Surrogate-model predictions

ML-HSE06 predicts that As on O's site next to interstitial Na in monoclinic ZrO2 (remark: shallow levels aren't counted) has a position of the +2/0 level above the VBM of 2.27 eV.
ML-estimated HSE06 gives the Y_Si substitutional defect in the first coordination shell of Si on the N sublattice in β-Si3N4 (remark: shallow levels aren't counted) a position of the +3/+2 level above the VBM of 1.24 eV.
estimated HSE06 gives substitutional Al on the C sublattice paired with O in place of one C atom in 4H-SiC (remark: shallow levels aren't counted) a ε(+2/+1) above the valence band maximum of 0.47 eV.
ML-HSE06 predicts that one Zr atom in place of a host La atom and substitutional B on the La site on neighbouring sites in rhombohedral LaAlO3 (remark: shallow levels aren't counted) has a +2/+1 charge-state transition energy above the VBM of 0.37 eV.
estimated HSE06 gives Cd at a site normally held by Al adjacent to Y at a site normally held by Al in alpha-Al2O3 [R-3c] (remark: shallow levels aren't counted) a thermodynamic +2/+1 level above the valence band of 0.11 eV.
surrogate HSE06 gives one La atom in place of a host Ga atom and a single N interstitial on neighbouring sites in wurtzite GaN (remark: shallow levels aren't counted) a +1/0 thermodynamic level (from VBM) of 1.73 eV.
ML-estimated HSE06 predicts that Sn on the Ga site next to a Co_i interstitial in β-Ga2O3 (remark: shallow levels aren't counted) has a +2/0 thermodynamic level (from VBM) of 4.13 eV.
surrogate HSE06 predicts that the C_O substitutional defect immediately neighbouring substitutional Cd on the Hf site in monoclinic HfO2 (remark: shallow levels aren't counted) has a position of the 0/-1 level above the VBM of 3.49 eV.
estimated HSE06 gives S on As's site next to interstitial N in zinc-blende GaAs (remark: shallow levels aren't counted) a transition level above valence band (+1/0) of 0.06 eV.
ML-HSE06 predicts that the As_O-F_O pair in bixbyite In2O3 [Ia-3] (remark: shallow levels aren't counted) has a +4/+2 ionization level above the VBM of 1.28 eV.
ML-HSE06 predicts that W at an interstitial site next to a vacant S site in bulk 2H-WS2 (remark: shallow levels aren't counted) has a position of the +1/0 level above the VBM of 0.74 eV.
ML-estimated HSE06 gives the Si_Mo substitutional defect immediately neighbouring Sb substituting for Mo in bulk 2H-MoS2 (remark: shallow levels aren't counted) a E(-1/-2) − E_VBM of 0.77 eV.
ML-predicted HSE06 predicts that the Mo_B-Be_i pair in bulk hexagonal BN (remark: shallow levels aren't counted) has a ε(0/-1) referenced to the valence band edge of 4.59 eV.
estimated HSE06 gives a nearest-neighbor pair of Mg replacing a Zn atom and Ge in place of one Zn atom in zincite (ZnO) (remark: shallow levels aren't counted) a position of the +2/+1 level above the VBM of 2.33 eV.
estimated HSE06 predicts that the nearest-neighbour pair of P at a site normally held by N and Mn occupying one Al site in wurtzite AlN [P63mc] (remark: shallow levels aren't counted) has a ε(0/-1) referenced to the valence band edge of 2.86 eV.
ML-estimated HSE06 gives the Zr_Hf-H_i complex in HfZrO4 [Pc] (an ordered alloy) (remark: shallow levels aren't counted) a ε(-2/-3) above the valence band maximum of 5.41 eV.
surrogate HSE06 gives Ba at a La site next to substitutional Mn on the La sublattice in hexagonal La2O3 (remark: shallow levels aren't counted) a transition level above valence band (+1/0) of 0.87 eV.
surrogate HSE06 gives Mg occupying one Ge site next to substitutional Ca on the Ge site in α-quartz GeO2 (remark: shallow levels aren't counted) a transition level for -3/-4 relative to the VBM of 4.69 eV.
ML-estimated HSE06 gives the first-neighbour pair formed by Ti substituting for Ga and a single O atom replacing P in zinc-blende GaP (remark: shallow levels aren't counted) a transition level above valence band (-1/-2) of 2.23 eV.
estimated HSE06 predicts that the Si_W-Cl_i pair in bulk 2H-WSe2 (remark: shallow levels aren't counted) has a position of the 0/-1 level above the VBM of 0.28 eV.
estimated HSE06 gives Zn at an In site beside Si on the P site in zinc-blende InP (remark: shallow levels aren't counted) a transition level above valence band (+1/0) of 0.1 eV.
ML-estimated HSE06 gives a nearest-neighbor pair of an extra, interstitial Cu atom and a Cr interstitial in α-quartz SiO2 (remark: shallow levels aren't counted) a (+1/0) level measured from the valence band maximum of 5.39 eV.
ML-estimated HSE06 gives Re on C's site next to Zn on C's site in C [Fd-3m] (remark: shallow levels aren't counted) a (0/-1) level measured from the valence band maximum of 3.72 eV.
ML-HSE06 predicts that the nearest-neighbour pair of the Ta-on-Si substitution and the F interstitial in hafnon (HfSiO4) (remark: shallow levels aren't counted) has a transition level above valence band (+2/+1) of 0.21 eV.